README: all listed values are machine-learned estimates of what the stated method would give and should not be cited as calculations or measurements. Some random noise has been added.

The E_b for neutral pair from neutral constituents (positive if bound) obtained with surrogate DFT-HSE06 for an Ag dopant on a Ga site complexed with a W dopant on a Ga site in wurtzite gallium mononitride (P63mc, No. 186) is about 1.4 eV.
For the sulfur-sulfur pair (S(i)–S(i)) in o-HfO2 (Pca21), the surrogate DFT-HSE06 binding energy (positive if they attract) (between neutral defects) is 1.5 eV.
Next is an oxygen–sodium defect pair (O$_{i}$–Na$_{i}$) in zinc-blende Si$_{0.5}$Ge$_{0.5}$ (F$\bar{4}$3m, an ordered alloy), where surrogate DFT-HSE06 puts the pair binding energy (neutral pair from neutral constituents, positive if bound) at 0.94 eV.
The interface segregation energy (referenced to the dopant inside the semiconductor, negative if the best interface site attracts it) for As on the Si sublattice at the interface of La on SiGe (100) (remark: an idealized interface), according to surrogate DFT-r2SCAN, is -1.33 eV.
Within surrogate DFT-HSE06, the binding energy (positive if they attract) (between neutral defects) for Ru on Si's site next to interstitial Co in diamond cubic Si (Fd-3m) comes to about 1.7 eV.
Surrogate DFT-HSE06 | an interstitial Zn atom held at the vacancy-dopant cluster Te4V in diamond-cubic germanium (Fd-3m, No. 227) (remark: all defects neutral) | binding energy of the added interstitial | about 0.8 eV
In this work, the trapping energy (energy released when the neutral cluster binds one more neutral interstitial) for an interstitial Ag atom attached to a single Te4V defect in diamond-cubic Ge at the surrogate DFT-HSE06 level is about 1.6 eV.
At the surrogate DFT-r2SCAN level, the work of adhesion (energy per area to part the interface into relaxed surfaces, leaving the impurity where the energy is lower) for an interface holding S at an areal density of 7.7 nm^-2 between Ni (111) and Ti-terminated 312 MAX-type Ti3AlC2 (0001) (remark: not checked against measurements) is 2.0 J m⁻².
At the surrogate DFT-r2SCAN level, the relaxed work of separation for the interface between Cu (111) and B-terminated aluminium diboride-type TaB2 (0001) containing Si at a dose of 1.3e15 cm^-2 (remark: not checked against measurements) is about 1.41 J m⁻².
